ML estimates (not calculations).

When the (10-10) surface of Lu2Ga3C3N [P63/mmc] is calculated with ML-r2SCAN, the valence band maximum below the vacuum level is 3.75 eV.